SrAg₂MoO₄ (C2/c); ML-r2SCAN shifted to the HSE06 gap; optical anisotropy Δn (589 nm) 0.53
LiMo₂O₅(AsO₄) (Pmmn); ML-r2SCAN shifted to the HSE06 gap; optical anisotropy Δn (589 nm) 0.138
Na2BaPbO4 (I-42m); ML-r2SCAN+U shifted to the HSE06 gap; optical anisotropy Δn (589 nm) 0.0252
Pt₄GeS₅ (I4); ML-r2SCAN shifted to the HSE06 gap; optical anisotropy Δn (589 nm) 0.80
BaSrLa4O8 (P-1); ML-r2SCAN shifted to the HSE06 gap; optical anisotropy Δn (589 nm) 0.0218
Ag₂Nb₂O₇ (C2/m); ML-r2SCAN shifted to the HSE06 gap; optical anisotropy Δn (589 nm) 1.46
Rb₃Am(PS₄)₂ (P3̄m1); ML-r2SCAN shifted to the HSE06 gap; optical anisotropy Δn (589 nm) 0.190
Li₂CeSbSe₄ (P2/m); ML-r2SCAN+rVV10 shifted to the HSE06 gap; optical anisotropy Δn (589 nm) 0.243
WNbO₅ (Pbcm); ML-r2SCAN+U shifted to the HSE06 gap; optical anisotropy Δn (589 nm) 0.73
KFr2YCl6 (P21/c); ML-r2SCAN shifted to the HSE06 gap + spin-orbit coupling; optical anisotropy Δn (589 nm) 0.0037
Ca₂TiSe₄ (P2₁/m); ML-r2SCAN+rVV10 shifted to the HSE06 gap; optical anisotropy Δn (589 nm) 0.116
Zn₃Ga₆Ge₂Te₈Se₈ (Pm); ML-r2SCAN+rVV10 shifted to the HSE06 gap; optical anisotropy Δn (589 nm) 0.28
V₂OF₇ (Pc); ML-r2SCAN+U+rVV10 shifted to the HSE06 gap; optical anisotropy Δn (589 nm) 0.142
MgY₂O₄ (P1̄); an ML model of an independent-particle absorption spectrum (r2SCAN+rVV10, shifted to HSE06's gap); optical anisotropy Δn (589 nm) 0.031
Fr₄BaScHg₃Sb₃Cl₂₄ (P1̄); ML-r2SCAN+U+rVV10 shifted to the HSE06 gap; optical anisotropy Δn (589 nm) 0.084
Ag4WMoO8 (Cm); ML-r2SCAN shifted to the HSE06 gap; optical anisotropy Δn (589 nm) 0.075
FrNaCl₆ (P2/m); ML-r2SCAN+rVV10 shifted to the HSE06 gap; optical anisotropy Δn (589 nm) 0.94
C₆H₄FrNO₃ (P2₁/c); ML-r2SCAN+rVV10 shifted to the HSE06 gap; optical anisotropy Δn (589 nm) 0.34
Ba₄CrSn₃O₁₂ (Im3̄m); ML-r2SCAN+U shifted to the HSE06 gap; optical anisotropy Δn (589 nm) 0.095
Mn₂ZnO₅ (P2/c); ML-r2SCAN+U shifted to the HSE06 gap; optical anisotropy Δn (589 nm) 0.200
(NO)(BrF₅)(NO₃) (P1̄); ML-r2SCAN+rVV10 shifted to the HSE06 gap; optical anisotropy Δn (589 nm) 0.51
Y3Si2O6Br5 (Ima2); ML-r2SCAN shifted to the HSE06 gap; optical anisotropy Δn (589 nm) 0.041
mercury(II) fluoride (P6₃/m); ML-r2SCAN shifted to the HSE06 gap; optical anisotropy Δn (589 nm) 0.0196
C6H4CdCl2O4S3 (P212121); ML-r2SCAN+rVV10 shifted to the HSE06 gap; optical anisotropy Δn (589 nm) 0.173
LiCaGaAs2 (Pc); ML-r2SCAN shifted to the HSE06 gap; optical anisotropy Δn (589 nm) 0.232
CsCu₂NbO₄ (I4/mcm); ML-r2SCAN shifted to the HSE06 gap; optical anisotropy Δn (589 nm) 0.067
LaGdO₂Cl₂ (P4mm); ML-r2SCAN shifted to the HSE06 gap; optical anisotropy Δn (589 nm) 0.037
HgV(PO₄)F (P1̄); ML-r2SCAN+U shifted to the HSE06 gap; optical anisotropy Δn (589 nm) 0.31
H₂₄C₁₈N₂O₃F (P1̄); ML-r2SCAN+rVV10 shifted to the HSE06 gap; optical anisotropy Δn (589 nm) 0.33
Na₃ScLa₂S₆ (C2/m); ML-r2SCAN shifted to the HSE06 gap; optical anisotropy Δn (589 nm) 0.173
Li₂Ga₃CoNi₂O₁₀ (C2); ML-r2SCAN+U shifted to the HSE06 gap; optical anisotropy Δn (589 nm) 0.27
Ag2CoRhF7 (Imma); ML-r2SCAN+U shifted to the HSE06 gap; optical anisotropy Δn (589 nm) 0.0184